ML estimates for materials that may not exist (not simulated directly)

[ML-DFT-r2SCAN] NaTi4W18Bi4 in P4/mmm: states at the Fermi level = 0.415 per eV per atom
[ML-r2SCAN+U] Ni2AlVO6 in Fm-3m: isochoric specific heat at 298 K = 0.625 J/(g K)
[ML-DFT-HSE06] GdTaSi2O8 in I-4m2: birefringence = 0.066
[ML-r2SCAN shifted to the HSE06 gap] Ga9LiSb6Se10 in Fdd2, no. 43: onset of direct absorption at 1 per μm = 1.50 eV
[ML-DFT-r2SCAN] IrMnSc2 in Fm-3m, no. 225: daylight through a 10 nm film = 37.0 %
[ML-DFT-r2SCAN] AuPbGa3S8 in C2/m, no. 12: electron density of states mass = 1.75 m_e
[ML-r2SCAN+U] Tb2CoSe2O14Te2 in P-1, no. 2, T/K = 300: four phonon percent of heat carrying phonons scattering = 23.7
[ML-DFT-r2SCAN] CdMg7Na16O32 in I-4, no. 82: volume = 11.5 Å³/atom
[ML-DFT-r2SCAN] BiIn2Sc6Y3C3 in I4/mmm, no. 139: reflectance (650 nm) = 45.9 %
[ML-DFT-r2SCAN] CuPdPtTi in I-4m2, no. 119: lowest plasmon = 11.6 eV
[ML-r2SCAN+rVV10] GaRbO2 in C2/c, no. 15: estimated least direct gap = 3.71 eV
[ML-DFT-r2SCAN] SnTlIO6 in P312, no. 149: hydrostatic bulk modulus = 43 GPa